BaLu2O4 (space group Cmc21) was studied in ML-r²SCAN, where its bulk elastic modulus equals 122 GPa.
Within ML-r²SCAN, BHf$_3$N$_5$ (space group P3) is found to have a bulk elastic modulus of 229 GPa.
Within ML-r²SCAN, Ag$_{17}$LaMg$_7$ZnZr$_7$ (space group Fm$\bar{3}$m) is found to have a bulk elastic modulus of 92 GPa.
Sn2SeS3 (space group P-1) was studied in ML-r2SCAN+rVV10, where its bulk elastic modulus equals 33.5 GPa.